Surrogate-model predictions

## monoclinic ZrO2 (P21/c), nearest-neighbor pair of a W_Zr substitution and boron on the zirconium site
ML-estimated HSE06 results
binding energy (attraction positive) for B_Zr(+1) + W_Zr(+2) → B_Zr–W_Zr(+3): 0.31 eV

## baddeleyite-type HfO2, Ag on the Hf site next to a Cr atom at an interstitial site
estimated HSE06 results
remark: shallow levels aren't counted
energy of the +1/0 transition above the valence band top: 1.71 eV

## SnO (P4/nmm), interstitially diffusing Pd [+2], tetragonal
ML-predicted r2SCAN results
migration barrier: 0.83 eV

## 4H-SiC, N on C's site next to W on C's site
surrogate HSE06 results
remark: shallow levels aren't counted
transition level below conduction band (+3/+2): 1.81 eV

## cubic Sc2O3 (Ia-3), Zr substituting for Sc immediately neighbouring the Mn-on-Sc substitution
surrogate HSE06 results
reaction energy gain for Mn_Sc(+2) + Zr_Sc(+1) → Mn_Sc–Zr_Sc(+3): -0.38 eV

## quartz-type GeO2, C on interstitial sites in charge state +4
surrogate HSE06 results
migration barrier: 1.4 eV

## diamond (C), In on C's site next to Mn on C's site
ML-HSE06 results
equilibrium binding energy at the valence band's top: 3.5 eV

## silicon, 1NN complex of an interstitial Fe atom with N at an interstitial site
ML-HSE06 results
charge-neutral pair binding energy: 1.46 eV

## fluorite CaF2, interstitially diffusing Mo in the +1 charge state
estimated r2SCAN results
long-range migration barrier: 1.99 eV

## wurtzite AlN, Sn occupying one Al site in the first coordination shell of Sr on the Al sublattice
surrogate HSE06 results
binding energy associated with Sn_Al(+1) + Sr_Al(-1) → Sn_Al–Sr_Al(0): 0.53 eV

## h-BN (P63/mmc), Ag on B's site next to O on N's site
surrogate HSE06 results
complex binding energy with E_F at the valence band's top: 1.51 eV

## zinc-blende ZnTe, Si_Zn + V_Zn complex in the -2 charge state
ML-predicted HSE06 results
migration barrier: 1.63 eV